Formula & Space group & Functional & Electron effective mass [mₑ] \\
\hline
GaS$_{4}$SrY & No. 7 & ML-r2SCAN+rVV10 & 0.72 \\
C8H16P2O8S2 & P-1 & ML-r2SCAN+rVV10 & 4.6 \\
CH$_{3}$OSCl & No. 14 & ML-r2SCAN+rVV10 & 2.13 \\
KLiLu2Br8 & R-3 & ML-r2SCAN+rVV10 & 2.05 \\
RhCrF6 & P21/c & ML-r2SCAN+U & 2.63 \\
SrMg3SnN4 & P-3m1 & ML-DFT-r2SCAN & 0.213 \\
Ba$_{2}$CaCoO$_{6}$ & No. 225 & ML-DFT-r2SCAN & 1.49 \\
Ag$_{2}$K$_{2}$S$_{4}$Zr & No. 21 & ML-r2SCAN+rVV10 & 0.49 \\